# Estimates from a network trained on simulations for real and hypothetical materials

Al(111) in contact with Si-terminated W5Si3-type Mo$_5$Si$_3$(110); ML-r2SCAN+rVV10 (remark: this method failed a lab check); work of separation (WoS) 2.40 J m-2
a-Si$_{0.72}$Mg$_{0.28}$O$_{1.086}$N$_{0.422}$; ML-DFT-r2SCAN (remark: a learned potential made the glass); ΔE$_f$ -2.33 eV atom⁻¹
hexagonal Ta$_2$GaC(0001)/orthorhombic CsO(011) interface; ML-r2SCAN+rVV10 with HSE06 band edges (remark: this method failed a lab check); electron injection barrier 2.53 eV
ScAgSe$_2$ (R3m, rhombohedral); ML-r2SCAN+rVV10; G 17.9 GPa
SnZn$_2$O$_4$ (Imma, orthorhombic), Cl$_\text{O}$ defect; ML-r2SCAN with HSE06 band edges (remark: further charges may be stable); (+/0) donor level above the valence band 2.78 eV
trigonal BeF$_2$(10-10)/cubic InSb(110) stack; ML-r2SCAN+rVV10 with HSE06 band edges; valence band step from the substrate to the film -6.81 eV
a-Ge$_{0.87}$Mg$_{0.13}$O$_{1.181}$N$_{0.459}$; an ML model of a learned potential; density ρ 3.75 g/cc
BiGaS3 (Pbcn); ML-r2SCAN+rVV10; G 18.9 GPa
GaNiSbPt$_7$Se (Pca2$_1$, orthorhombic); ML-r2SCAN+rVV10; predicted band-gap energy 0.00 eV
Zn$_4$Hf$_5$Y$_3$Si$_6$ (P4$_2$/mmc, tetragonal), (101) surface plane; ML-DFT-r2SCAN; E$_{surf}$ 1.67 J m-2
CrCoCsF$_6$ (C2/m, monoclinic); ML-r2SCAN+U; m$_e$* 6.8 m_0
HgCd2Se2S (Cmc21), Li on Cd's site; ML-DFT-HSE06 (remark: further charges may be stable); (0/-) acceptor level above the valence band 0.05 eV
Co$_8$Y$_3$La (R3m, rhombohedral); ML-DFT-r2SCAN; predicted band-gap energy 0.00 eV
rhombohedral Th$_3$N$_4$(01-15) on top of hexagonal K$_3$Sb(10-11); ML-r2SCAN+rVV10 (remark: this method failed a lab check); work of interfacial separation 0.62 J m-2
Nd$_2$O$_5$Sn (Cmcm, orthorhombic), (110) surface plane; ML-DFT-r2SCAN (remark: 4f levels left out); ionization energy 5.86 eV
AgFe$_3$C (R-3m, rhombohedral); ML-DFT-r2SCAN; bulk modulus B 164 GPa
amorphous Mn77Bi23 oxide; ML-DFT-r2SCAN (remark: a learned potential made the glass); total dielectric constant (electronic + ionic) 16.5
La$_{0.5}$Bi$_{0.5}$Sc$_{0.75}$In$_{0.25}$O$_3$/NaSbO$_3$ heterostructure, coherently strained to (001)-oriented PbHfO$_3$; an ML model of a dielectric-dependent hybrid with spin–orbit coupling (remark: this method failed a lab check); valence band step from the second layer to the first layer 1.04 eV
single-layer arsenene on a Zn(10-10) electrode; ML-r2SCAN+rVV10; work of adhesion W$_{adh}$ for rigid separation 0.41 J m-2
amorphous Ge23Se56Te21; ML-DFT-r2SCAN (remark: a learned potential made the glass); total dielectric constant (electronic + ionic) 11.0
IrPd$_4$Mg (P-6m2, hexagonal), (20-21) surface plane; ML-DFT-r2SCAN; E$_{surf}$ 1.65 J m-2
AuGa2 on Si(111), with segregated Mg; ML-r2SCAN with HSE06 band edges (remark: this method failed a lab check); electron injection barrier 0.66 eV
Ir$_8$NbTa (Amm2, orthorhombic), (100) surface plane; ML-DFT-r2SCAN; work function Φ 5.09 eV
NiAl(110) in contact with lithium niobate-type LiTaO$_3$(10−10); ML-r2SCAN+rVV10 with HSE06 band edges; electron injection barrier 1.10 eV